Machine-learning estimates, not calculations

Formula	Space group	System	Functional	Migration barrier [eV]
bixbyite Sc2O3	-	migration of the platinum interstitial, q = 0	ML-estimated DFT-r2SCAN	1.36
BAs	F-43m	Zr migration by the vacancy mechanism, zinc-blende, on B's site, paired with a vacancy of B, charge -1	ML-estimated DFT-HSE06	3.88
fluorite-type CoSi2	-	migration of the helium interstitial	estimated DFT-r2SCAN	0.32
zircon-type HfSiO4	-	migration of the iron interstitial, q = +2	estimated DFT-r2SCAN	0.66
3C-SiC	-	migration of the ruthenium interstitial, q = +4	ML-estimated DFT-r2SCAN	3.43
C	Fd-3m	Ti migration by the interstitial mechanism, diamond-cubic, charge +2	ML-predicted DFT-r2SCAN	1.83
TiO2	I41/amd	Co migration by the interstitial mechanism, anatase, charge 0	estimated DFT-HSE06	0.73
corundum Al2O3	-	migration of the nitrogen interstitial, q = +1	ML-DFT-r2SCAN	2.75
Y3Al5O12	Ia-3d	Cd migration by the interstitial mechanism, garnet, charge +2	ML-estimated DFT-r2SCAN	0.62
rutile GeO2	-	migration of the carbon interstitial, q = +2	ML-DFT-HSE06	1.57
ZrO2	P42/nmc	Ta migration by the vacancy mechanism, tetragonal, on Zr's site, paired with a vacancy of Zr, charge -3	ML-predicted DFT-HSE06	3.52
zinc-blende ZnTe	-	migration of the carbon interstitial, q = +2	ML-DFT-HSE06	0.89